According to ML-r2SCAN+rVV10 with HSE06 band edges, aluminum replacing magnesium (Al_Mg) in HgMg3Te4 (No. 215) (remark: further charges may be stable) has a transition level above valence band (+1/0) of 1.98 eV.
According to ML-PBEsol, the (10-11) surface plane of Ir3Mo (No. 194) has a work function of 4.94 eV.
At the ML model of a dielectric-dependent hybrid with spin–orbit coupling level, the Sr0.5Pb0.5Zr0.5Sn0.5O3/barium zirconate heterojunction, (001) orientation, at the in-plane lattice constant of KTaO3 (remark: this method failed a lab check) shows an electron barrier from the first layer into the second of 0.09 eV.
At the ML model of the study of a defect (r2SCAN+rVV10, against HSE06's band edges) level, gold in an interstitial position (Au_i) in CdMgGe2As4 (No. 82) (remark: further charges may be stable) shows a defect's formation energy in mid-gap, under the growth that favours it of 1.44 eV.